Neural-network predictions

* RuIr2 (No. 62): ML-DFT (PBEsol) phonon-limited resistivity at 300 K 8.6 μΩ cm
* ScTi3 (Cmcm): ML-PBEsol + SOC phonon-limited resistivity at 300 K 77 μΩ cm
* MnBe4Te6Ir4W2 (No. 12): ML-DFT (r2SCAN) phonon-limited resistivity at 300 K 74 μΩ cm
* ScTa2O6 (No. 150): ML-DFT (PBEsol) phonon-limited resistivity at 300 K 82 μΩ cm
* Ba3In2Si3 (Cmcm): ML-DFT (PBEsol) phonon-limited resistivity at 300 K 120 μΩ cm
* PbCuOsO5 (No. 148): ML-DFT (r2SCAN) phonon-limited resistivity at 300 K 84 μΩ cm
* Sn4C3O (No. 16): ML-DFT (r2SCAN) phonon-limited resistivity at 300 K 26.8 μΩ cm
* ThPtAl (P2/m): ML-PBEsol + SOC phonon-limited resistivity at 300 K 49 μΩ cm
* Y4As3Se (I4/mmm): ML-DFT (r2SCAN) phonon-limited resistivity at 300 K 18.2 μΩ cm
* Fe2Pt9In (No. 123): ML-DFT (r2SCAN) phonon-limited resistivity at 300 K 21.9 μΩ cm
* Li2Nd2Ge3 (Cmcm): ML-DFT (r2SCAN) phonon-limited resistivity at 300 K 67 μΩ cm
* La3Zn12Cu2Pd4 (No. 65): ML-PBEsol + SOC phonon-limited resistivity at 300 K 41.1 μΩ cm
* Y2Fe17N3 (No. 166): ML-DFT (r2SCAN) phonon-limited resistivity at 300 K 66 μΩ cm
* HfTi2S (No. 63): ML-DFT (r2SCAN) phonon-limited resistivity at 300 K 44.2 μΩ cm
* YNb5Ti6 (No. 164): ML-DFT (r2SCAN) phonon-limited resistivity at 300 K 134 μΩ cm
* Zr3AgHg2 (No. 65): ML-DFT (r2SCAN) phonon-limited resistivity at 300 K 38.8 μΩ cm